Surrogate-model predictions

NbP(101) (I4_1md)/NdMg2(110) (Fd-3m) interface; ML-predicted r²SCAN+rVV10; work of separation: 2.91 J/m²
Sr-terminated SrSnO3(010)–Mo(110) interface; ML-predicted r²SCAN+rVV10 (remark: this method failed a lab check: a work of adhesion's change between two substrates); work of separation: 1.25 J/m²